Machine-learning estimates, not calculations

- monoclinic HfO2, silver substituting for hafnium neighboring the oxygen self-interstitial: ML-DFT-HSE06 binding energy of the complex for Ag_Hf^- + O_i^0 → (Ag_Hf–O_i)^- (energy released on pairing) 1.11 eV
- β-Ga2O3 in C2/m, nickel interstitial defect neighboring the oxygen self-interstitial: ML-estimated DFT-HSE06 (remark: shallow levels aren't counted) (-/0) defect level above the top of the valence band 3.44 eV
- zinc blende BN, iodine substituting for nitrogen neighboring zinc substituting for boron: ML-estimated DFT-HSE06 binding energy of the complex for I_N^2+ + Zn_B^0 → (I_N–Zn_B)^2+ (energy released on pairing) 1.25 eV
- α-quartz GeO2 in P3121, phosphorus substituting for germanium neighboring a chlorine interstitial defect: ML-DFT-HSE06 (remark: shallow levels aren't counted) (+/2+) defect level below the bottom of the conduction band 3.07 eV
- diamond cubic Si, phosphorus at a substitutional site neighboring a copper interstitial defect: surrogate DFT-HSE06 binding energy of the complex for P_Si^+ + Cu_i^0 + e⁻ → (P_Si–Cu_i)^0 (energy released on pairing) 0.45 eV
- wurtzite ZnO in P63mc, tellurium substituting for oxygen neighboring a chlorine interstitial defect: estimated DFT-HSE06 binding energy of the complex for Te_O^+ + Cl_i^+ → (Te_O–Cl_i)^2+ (energy released on pairing) -0.12 eV
- Si2N2O in Cmc21, interstitial Be next to interstitial F: ML-estimated DFT-HSE06 (remark: shallow levels aren't counted) (-/+) defect level above the top of the valence band 4.4 eV
- α-quartz SiO2, boron substituting for silicon neighboring sodium substituting for silicon: estimated DFT-HSE06 binding energy of the complex for B_Si^- + Na_Si^0 → (B_Si–Na_Si)^- (energy released on pairing) 2.14 eV
- 3C-SiC, diffusion of the Na_Si-V_Si complex, 1- charge state: ML-DFT-r2SCAN migration barrier 4.59 eV
- C in Fd-3m, Pt on C's site next to Se on C's site: ML-DFT-HSE06 (remark: shallow levels aren't counted) (0/+) defect level below the bottom of the conduction band 3.43 eV
- hexagonal La2O3, tin substituting for lanthanum neighboring zinc substituting for lanthanum: ML-predicted DFT-HSE06 binding energy of the complex for Sn_La^3- + Zn_La^3- → (Sn_La–Zn_La)^6- (energy released on pairing) -0.59 eV
- BeO in P63mc, Te migration by the interstitial mechanism, wurtzite, charge +2: ML-predicted DFT-r2SCAN migration barrier 2.14 eV
- zinc-blende CdTe in F-43m, Be on Cd's site next to interstitial O: ML-predicted DFT-HSE06 binding energy of the complex for Fermi level at the valence band maximum (energy released on pairing) 0.28 eV
- monoclinic ZrO2 in P21/c, Al on Zr's site next to P on Zr's site: ML-estimated DFT-HSE06 binding energy of the complex for Al_Zr^- + P_Zr^3- → (Al_Zr–P_Zr)^4- (energy released on pairing) 0 eV
- MgO in Fm-3m, silver substituting for magnesium neighboring a chlorine interstitial defect: ML-predicted DFT-HSE06 (remark: shallow levels aren't counted) (+/2+) defect level below the bottom of the conduction band 6.27 eV
- hexagonal GaN, carbon substituting for gallium neighboring a chromium interstitial defect: ML-predicted DFT-HSE06 binding energy of the complex for C_Ga^+ + Cr_i^3+ → (C_Ga–Cr_i)^4+ (energy released on pairing) 0.35 eV
- sapphire (Al2O3), arsenic substituting for aluminum neighboring phosphorus substituting for aluminum: ML-DFT-HSE06 binding energy of the complex for As_Al^2- + P_Al^4- → (As_Al–P_Al)^6- (energy released on pairing) -0.11 eV
- zircon-type ZrSiO4, indium substituting for zirconium neighboring yttrium substituting for silicon: surrogate DFT-HSE06 (remark: shallow levels aren't counted) (2-/-) defect level above the top of the valence band 1.55 eV
- α-SnO in P4/nmm, N on O's site next to interstitial Mn: surrogate DFT-HSE06 (remark: shallow levels aren't counted) (+/2+) defect level above the top of the valence band 0.45 eV
- zinc-blende ZnS in F-43m, Cl on S's site next to Na on Zn's site: ML-predicted DFT-HSE06 binding energy of the complex for neutral defects (energy released on pairing) 4.24 eV
- zinc-blende SiGe in F-43m, P on Si's site next to interstitial Co, an ordered alloy: ML-DFT-HSE06 binding energy of the complex for P_Si^+ + Co_i^0 → (P_Si–Co_i)^+ (energy released on pairing) 0.06 eV
- anatase TiO2, Al_i diffusion, 1+ charge state: estimated DFT-HSE06 migration barrier 1.37 eV
- cubic BAs in F-43m, carbon substituting for arsenic neighboring sulfur substituting for arsenic: ML-estimated DFT-HSE06 binding energy of the complex for C_As^- + S_As^+ → (C_As–S_As)^0 (energy released on pairing) 0.6 eV
- Y2O3 in Ia-3, Te migration by the vacancy mechanism, bixbyite, on O's site, paired with a vacancy of O, charge -2: surrogate DFT-r2SCAN migration barrier 3.25 eV
- ZnGaInO4 in P2/m, manganese interstitial defect neighboring a sodium interstitial defect, an ordered alloy: ML-DFT-HSE06 binding energy of the complex for Mn_i^2+ + Na_i^+ → (Mn_i–Na_i)^3+ (energy released on pairing) -0.56 eV
- wurtzite AlN, arsenic substituting for aluminum neighboring scandium substituting for aluminum: ML-estimated DFT-HSE06 binding energy of the complex for As_Al^2- + Sc_Al^0 → (As_Al–Sc_Al)^2- (energy released on pairing) 0.55 eV
- c-In2O3, tellurium substituting for oxygen neighboring tungsten substituting for indium: ML-DFT-HSE06 (remark: shallow levels aren't counted) (5+/7+) defect level below the bottom of the conduction band 2.49 eV
- fluorite-type CaF2, Hf_i diffusion, 4+ charge state: ML-predicted DFT-r2SCAN migration barrier 2.86 eV
- 2H-MoS2, calcium substituting for molybdenum neighboring manganese substituting for molybdenum: surrogate DFT-HSE06 (remark: shallow levels aren't counted) (-/0) defect level above the top of the valence band 0.22 eV